A fitted model's guesses for real and hypothetical materials (not first-principles results).

At the ML-r²SCAN level, a-Si$_{0.48}$Al$_{0.38}$Ta$_{0.08}$Y$_{0.06}$O$_{1.82}$ (remark: a learned potential made the glass) shows a formation energy of -3.03 eV/atom.

At the ML-r²SCAN level, amorphous Sc45Sr31Mg24 oxide (remark: a learned potential made the glass) shows a formation energy of -3.18 eV/atom.

At the ML-r²SCAN level, a-AlLaO$_x$N$_y$ (Al:La = 70:30, O:N = 77:23) (remark: a learned potential made the glass) shows a formation energy of -2.80 eV/atom.

According to ML-r²SCAN, a-Si$_{0.62}$La$_{0.33}$Ti$_{0.05}$O$_{1.835}$ (remark: a learned potential made the glass) has a formation energy of -3.22 eV/atom.

According to ML-r²SCAN, a-Si$_{0.48}$Sc$_{0.34}$Al$_{0.18}$O$_{1.74}$ (remark: a learned potential made the glass) has a formation energy of -3.20 eV/atom.

At the ML-r²SCAN level, Y–Al–Ta–Si–O glass (13.2 at.% Y, 10 at.% Al, 8.9 at.% Ta, 3.6 at.% Si and 64.3 at.% O) (remark: a learned potential made the glass) shows a formation energy of -3.32 eV/atom.

At the ML-r²SCAN level, a-Al$_{0.45}$La$_{0.36}$Si$_{0.19}$O$_{1.595}$ (remark: a learned potential made the glass) shows a formation energy of -3.34 eV/atom.

According to ML-r2SCAN+D3, a-As$_{29}$Te$_{71}$ (remark: a learned potential made the glass) has a formation energy of 0.12 eV/atom.

According to ML-r²SCAN, a-TeZrO$_x$N$_y$ (Te:Zr = 82:18, O:N = 91:9) (remark: a learned potential made the glass) has a formation energy of -1.66 eV/atom.

According to ML-r²SCAN, amorphous Al54Si46 oxynitride with 32% N (remark: a learned potential made the glass) has a formation energy of -2.35 eV/atom.

According to ML-r²SCAN, amorphous Si60Al36Ti4 oxynitride with 26% N (remark: a learned potential made the glass) has a formation energy of -2.43 eV/atom.

At the ML-r²SCAN level, amorphous Si83Y17 oxide (remark: a learned potential made the glass) shows a formation energy of -3.05 eV/atom.

At the ML-r²SCAN level, La–Si–Y–O–N glass (19.4 at.% La, 14.2 at.% Si, 5.9 at.% Y, 48.3 at.% O and 12.1 at.% N) (remark: a learned potential made the glass) shows a formation energy of -3.05 eV/atom.

At the ML-r²SCAN level, a-Si$_{0.55}$Sr$_{0.39}$Ti$_{0.06}$O$_{1.61}$ (remark: a learned potential made the glass) shows a formation energy of -3.12 eV/atom.

According to ML-r²SCAN, amorphous Si76Al24 oxide (remark: a learned potential made the glass) has a formation energy of -2.94 eV/atom.

At the ML-r2SCAN+D3 level, a-As$_{31}$Ge$_{11}$S$_{19}$Te$_{39}$ (remark: a learned potential made the glass) shows a formation energy of 0.02 eV/atom.